Calculated results with some random noise added

We ran approximate HSE06 on one Mg atom in place of a host Sc atom paired with an extra H atom between lattice sites at nearest-neighbour distance in bixbyite Sc2O3 and found that its binding energy of the 0 complex is 0.57 eV.

When the Be_Ga-F_i complex in hexagonal GaN is calculated with approximate HSE06 (remark: Be_Ga–F_i can rearrange into a lower defect; F_i can rearrange into a lower defect), the energy lowering upon pairing, Be_Ga(-1) + F_i(+1) → Be_Ga–F_i(0) is 1.98 eV.